Calculated results with some random noise added

According to approximate HSE06, the Al_Mg-V_Mg pair in rock-salt MgO has an energy gain upon Al_Mg(+1) + v_Mg(-2) → Al_Mg–v_Mg(-1) of 0.96 eV.

According to approximate HSE06, Ti on Hf's site next to Y on Hf's site in monoclinic HfO2 has a complex binding energy for total charge 0 of 0.65 eV.

According to approximate HSE06, Pt replacing a Si atom beside Ge in place of one Si atom in c-Si has a fixed-charge binding energy (q = -1) of -0.57 eV.

According to approximate HSE06, a single B atom replacing Si with substitutional Mg on the Si site as its nearest neighbour in 4H-SiC (remark: B_Si–Mg_Si can rearrange into a lower defect) has a binding energy with the Fermi level at the conduction band's bottom of -1.17 eV.

At the approximate HSE06 level, C on Si's site next to interstitial O in α-quartz SiO2 (P3221) (remark: the host may rearrange around C_Si–O_i(+2)) shows an energy lowering upon pairing, C_Si(+1) + O_i(+1) → C_Si–O_i(+2) of 1.97 eV.